Within ML-r2SCAN, the (001) surface plane of scandium yttrium titanium oxide ScYTiO5 in P21/m is found to have an ionization potential (IP) of 6.3 eV.
Within ML-r2SCAN+rVV10, the (011) surface plane of C12H18BBrN3P in P-1 is found to have an ionization potential (IP) of 5.6 eV.
The (100) surface plane of lithium lead fluoride LiPbF3 in Pnma was studied in ML-r2SCAN, where its ionization potential (IP) equals 6.9 eV.
The (111) surface plane of Mn2LuGeF13 in P21/m was studied in ML-r2SCAN+rVV10, where its ionization potential (IP) equals 8.2 eV.
The (10-1) surface plane of Al3GeS6 in P-1 was studied in ML-r2SCAN+rVV10, where its ionization potential (IP) equals 6.0 eV.
The (131) surface plane of thallium sodium gallium oxide TlNa3Ga4O6 in C2/m was studied in ML-r2SCAN+rVV10, where its ionization potential (IP) equals 4.2 eV.
The (20-1) surface plane of GeAs in C2/m was studied in ML-r2SCAN+rVV10, where its ionization potential (IP) equals 5.2 eV.
The (-111) surface plane of HfF4·3H2O in P-1 was studied in ML-r2SCAN+rVV10, where its ionization potential (IP) equals 8.5 eV.